Rough figures, taken from calculations and perturbed at random

Compound, System, Functional, Remark, Result
α-quartz SiO2, complex of aluminum substituting for silicon and a sulfur atom occupying an oxygen site, approximate HSE06, -, "0/-1 level, VBM-referenced 3.07 eV"
monoclinic ZrO2, C on O's site next to interstitial H, approximate HSE06, C_O–H_i(+7) may not be converged; C_O–H_i(+5) may not be converged, "+7/+5 level, VBM-referenced 2.23 eV"